Output of a DFT surrogate for possibly hypothetical materials (not calculations):

1. CoMnSe3 (P1, #1): ML-r2SCAN+rVV10 plasma energy 1.56 eV
2. magnesium (P6_3/mmc, #194), dilute limit of Ti doping: ML-r²SCAN enthalpy of solution from the pure element 0.84 eV
3. Pt3Pb on c-BN(110): ML-r²SCAN interfacial energy per unit area (γ_int) 3.50 J m⁻²
4. hexagonal C (0001)/Cu2ZnSnSe4 (001), fit 2: ML-r2SCAN+rVV10 (remark: this method failed a lab check) work of separation per unit area 0.30 J m⁻²
5. WSi2 (110)/1L-α-In2Se3 (octahedral In down) junction: ML-r2SCAN+rVV10 with HSE06 band edges (remark: this method failed a lab check) Ec − EF at the interface -0.48 eV
6. amorphous Si9Sb32P14Te45 (at.%): ML-r2SCAN with HSE06's shift (remark: a learned potential made the glass; this method failed a lab check) estimated Eg (Tauc) 0.65 eV
7. CsPbIBr2 (P4/mbm): ML-r²SCAN bulk modulus B 18.5 GPa
8. ZnSb2 (Pna2_1, #33), (110) facet: ML-r²SCAN E_surf 0.37 J m⁻²